Ag2ZnGa3 (space group C2/m) / ML-r2SCAN / DOS at E_F with SOC 0.304 per eV per atom
PtAs2Mg6 (space group Pmn2_1) / ML-r2SCAN / DOS at E_F with SOC 0.242 per eV per atom